Surrogate-model predictions

| formula | space group | system | functional | remark | result |
|---|---|---|---|---|---|
| diamond cubic Si | Fd-3m | Na atom at an interstitial site next to a Si atom at an interstitial site | ML-HSE06 | shallow levels aren't counted | ε(+3/+1) above the valence band maximum 0.16 eV |
| B3 AlAs | - | Be_Al substitution paired with substitutional chlorine on the arsenic sublattice | estimated HSE06 | shallow levels aren't counted | thermodynamic charge transition level (0/-1) from the valence band 1.75 eV |
| cubic BN | - | nearest-neighbour configuration of one Mg atom in place of a host B atom and a single Na atom replacing B | ML-HSE06 | - | binding energy (positive if they attract) (Mg_B(0) + Na_B(0) → Mg_B–Na_B(0)) 1.82 eV |
| beta-Ga2O3 | C2/m | Ge_Ga-Y_Ga pair | surrogate HSE06 | - | complex binding energy with E_F at mid-gap 0.05 eV |
| rock-salt MgO | - | vacancy of O next to interstitial F | ML-estimated HSE06 | - | defect-pair binding energy for v_O(+1) + F_i(-1) → v_O–F_i(0) 1.58 eV |
| bixbyite Y2O3 | - | interstitial Cl beside a Na atom occupying an Y site | estimated HSE06 | shallow levels aren't counted | -1/-2 ionization level above the VBM 2.76 eV |
| monoclinic ZrO2 | - | Sn_Zr substitution paired with a N atom at an interstitial site | ML-predicted HSE06 | - | defect-pair binding energy for Sn_Zr(0) + N_i(+2) → Sn_Zr–N_i(+2) 0.33 eV |
| c-BAs | - | Al on B's site next to a vacancy of As | ML-predicted HSE06 | - | fixed-charge binding energy (q = -1) 1.45 eV |
| wurtzite GaN | - | substitutional Ge on the Ga site in the first coordination shell of the Be_i defect | estimated HSE06 | - | association energy for Ge_Ga(+1) + Be_i(+2) + 2 e⁻ → Ge_Ga–Be_i(+1) 0 eV |
| 2H-WS2 | P63/mmc | F on S's site next to Ti on W's site | ML-HSE06 | - | binding energy (positive if they attract) (between neutral defects) 1.87 eV |
| 4H-SiC | - | one Ga atom in place of a host Si atom immediately neighbouring one In atom in place of a host C atom | ML-predicted HSE06 | - | binding energy (attraction positive) for Ga_Si(-1) + In_C(+1) → Ga_Si–In_C(0) 0.98 eV |
| beta-Si3N4 | P63/m | first-neighbour pair formed by C at an interstitial site and Sc occupying one Si site | estimated HSE06 | - | binding energy when E_F lies at the valence band's top 1.33 eV |
| zinc-blende SiGe | - | potassium atom occupying a germanium site paired with a copper atom at an interstitial site, an ordered alloy | ML-estimated HSE06 | - | binding energy associated with K_Ge(-2) + Cu_i(+1) → K_Ge–Cu_i(-1) 1.18 eV |
| wurtzite ZnO | - | C_O-Li_Zn complex | ML-predicted HSE06 | shallow levels aren't counted | transition level for +3/+1 relative to the VBM 1.08 eV |
| monoclinic HfO2 | - | extra, interstitial O atom beside a Hf vacancy | ML-predicted HSE06 | shallow levels aren't counted | ε(-2/-4) − E_V 2.47 eV |
| Sc2O3 | - | Ca(Sc) diffusing via V(Sc) in charge state -4, bixbyite | ML-r2SCAN | - | migration barrier 2.54 eV |
| C | - | Fe(C) diffusing via V(C) with charge +1, diamond-cubic | ML-r2SCAN | - | long-range migration barrier 7.91 eV |
| CuAu-I ordered InGaAs2 | P-4m2 | complex of Hf on the Ga site and a K_i interstitial, an ordered alloy | ML-estimated HSE06 | - | complex binding energy for total charge +2 -0.2 eV |
| wurtzite AlN | P63mc | interstitial N and P occupying one Al site side by side | ML-HSE06 | shallow levels aren't counted | location of ε(+2/+1) above the valence band edge 0.88 eV |
| θ-Al2O3 | - | Cu_Al-Mg_Al pair | ML-HSE06 | - | energy gain upon Cu_Al(0) + Mg_Al(-1) → Cu_Al–Mg_Al(-1) 0.22 eV |
| BeO | P63mc | Nb(Be) diffusing via V(Be), q = +1, wurtzite | ML-predicted r2SCAN | - | kinetic barrier to long-range diffusion 2.66 eV |
| α-quartz SiO2 | - | F at an interstitial site adjacent to Si on the O sublattice | estimated HSE06 | shallow levels aren't counted | transition level below conduction band (+1/0) 3.92 eV |
| A-La2O3 | - | nearest-neighbor pair of an extra, interstitial Li atom and a F_O substitution | ML-HSE06 | shallow levels aren't counted | position of the 0/-2 level above the VBM 5.12 eV |
| ZrSiO4 | I41/amd | substitutional Al on the Si site paired with Ba on the Si sublattice at nearest-neighbour distance | ML-estimated HSE06 | - | charge-conserving binding energy for Al_Si(-1) + Ba_Si(+1) → Al_Si–Ba_Si(0) 0.61 eV |
| zinc-blende ZnS | F-43m | nearest-neighbor pair of a Ga_S substitution and substitutional Be on the Zn sublattice | ML-predicted HSE06 | - | binding energy (positive if they attract) (Be_Zn(0) + Ga_S(0) → Be_Zn–Ga_S(0)) 0.49 eV |
| Cu2O | Pn-3m | Sb atom at an interstitial site in the +5 charge state, cuprite | estimated r2SCAN | - | migration barrier 1.6 eV |
| HfZrO4 | Pc | nearest-neighbor pair of sodium in place of one zirconium atom and an arsenic atom occupying an oxygen site, an ordered alloy | ML-HSE06 | shallow levels aren't counted | transition level below conduction band (+2/0) 3.2 eV |
| bulk 2H-MoS2 | - | S monovacancy next to Y substituting for Mo | estimated HSE06 | - | pair binding energy (Y_Mo(-1) + v_S(0) + h⁺ → Y_Mo–v_S(0)) 0.61 eV |
| hafnon, HfSiO4 | - | C on Hf's site next to interstitial Na | surrogate HSE06 | shallow levels aren't counted | energy of the 0/-1 transition below the conduction band bottom 3.01 eV |
| CdTe | F-43m | Ge_Cd with a neighbouring V_Cd with charge 0, zinc-blende | ML-r2SCAN | - | migration enthalpy 1.74 eV |
| Ni | Fm-3m | Sb migration by the vacancy mechanism, fcc, on Ni's site, paired with a vacancy of Ni | ML-estimated r2SCAN | - | migration energy 1.3 eV |
| InGaZnO4 | P2/m | Al atom occupying a Zn site next to an In_O substitution, an ordered alloy | estimated HSE06 | shallow levels aren't counted | +6/+4 level below the conduction band minimum 2.27 eV |